Approximate values from a learned model:

We ran ML-r2SCAN+U on Ga3Sn(AsS4)4 in Pm and found that its predicted Eg^dir is 0.73 eV.

We ran ML-r2SCAN+U+rVV10 on CsCa2Mn2TlCl12 in C2/c and found that its predicted Eg^dir is 1.41 eV.

We ran ML-HSE06 on MgCa4CN2 in R-3m and found that its predicted Eg^dir is 1.44 eV.

When Al2PbSiAs4 in I-4 is calculated with ML-HSE06, the predicted Eg^dir is 1.11 eV.